{"formula": "LaYO3/La0.5Y0.5Sc0.5In0.5O3 heterojunction (substrate: SrHf0.75Ti0.25O3(001))", "xc": "an ML model of a dielectric-dependent hybrid + SOC", "remark": "this method failed a lab check", "conduction band discontinuity ΔEc (positive if higher in La0.5Y0.5Sc0.5In0.5O3) [eV]": -0.51}
{"formula": "β-Al0.75Ga1.25O3/β-AlGaO3 heterojunction (substrate: β-Al0.5Ga1.5O3(010))", "xc": "an ML model of a dielectric-dependent hybrid + SOC", "remark": "this method failed a lab check", "conduction band discontinuity ΔEc (positive if higher in β-AlGaO3) [eV]": 0.32}
{"formula": "β-Al0.5In0.25Ga1.25O3/β-AlIn0.5Ga0.5O3 heterojunction (substrate: β-Ga2O3(−201))", "xc": "an ML model of a dielectric-dependent hybrid + SOC", "remark": "this method failed a lab check", "conduction band discontinuity ΔEc (positive if higher in β-AlIn0.5Ga0.5O3) [eV]": 0.03}
{"formula": "SrZr0.5Ti0.5O3/PbSnO3 on BiSc0.5In0.5O3(001)", "xc": "an ML model of a dielectric-dependent hybrid + SOC", "remark": "this method failed a lab check", "conduction band discontinuity ΔEc (positive if higher in PbSnO3) [eV]": -0.78}
{"formula": "SrSnO3/KTa0.5Nb0.5O3 heterojunction (substrate: PbTiO3(001))", "xc": "an ML model of a dielectric-dependent hybrid + SOC", "remark": "this method failed a lab check", "conduction band discontinuity ΔEc (positive if higher in KTa0.5Nb0.5O3) [eV]": -0.82}
{"formula": "β-Al0.5In0.5GaO3/β-Ga2O3 heterojunction (substrate: β-Al1.25In0.5Ga0.25O3(010))", "xc": "an ML model of a dielectric-dependent hybrid + SOC", "remark": "this method failed a lab check", "conduction band discontinuity ΔEc (positive if higher in β-Ga2O3) [eV]": 0.09}
{"formula": "K0.5Ag0.5TaO3/CaSnO3 on KTaO3(001)", "xc": "an ML model of a dielectric-dependent hybrid + SOC", "remark": "this method failed a lab check", "conduction band discontinuity ΔEc (positive if higher in CaSnO3) [eV]": 0.40}
{"formula": "BaSnO3/YSc0.5In0.5O3 heterojunction (substrate: LaGaO3(001))", "xc": "an ML model of a dielectric-dependent hybrid + SOC", "remark": "this method failed a lab check", "conduction band discontinuity ΔEc (positive if higher in YSc0.5In0.5O3) [eV]": 3.46}
{"formula": "KTaO3/SrZrO3 heterojunction (substrate: LaAlO3(001))", "xc": "an ML model of a dielectric-dependent hybrid + SOC", "remark": "this method failed a lab check", "conduction band discontinuity ΔEc (positive if higher in SrZrO3) [eV]": 1.90}
{"formula": "BaHf0.75Sn0.25O3/BaSn0.5Ge0.5O3 on BiAl0.25Sc0.75O3(001)", "xc": "an ML model of a dielectric-dependent hybrid + SOC", "remark": "this method failed a lab check", "conduction band discontinuity ΔEc (positive if higher in BaSn0.5Ge0.5O3) [eV]": -3.85}
{"formula": "β-In0.25Ga1.75O3/β-Al1.25Ga0.75O3 heterojunction (substrate: β-Ga2O3(001))", "xc": "an ML model of a dielectric-dependent hybrid + SOC", "remark": "this method failed a lab check", "conduction band discontinuity ΔEc (positive if higher in β-Al1.25Ga0.75O3) [eV]": 1.25}
{"formula": "SrSn0.75Ti0.25O3/Sr0.5Ca0.5Zr0.5Hf0.5O3 heterojunction (substrate: PbSnO3(001))", "xc": "an ML model of a dielectric-dependent hybrid + SOC", "remark": "this method failed a lab check", "conduction band discontinuity ΔEc (positive if higher in Sr0.5Ca0.5Zr0.5Hf0.5O3) [eV]": 1.09}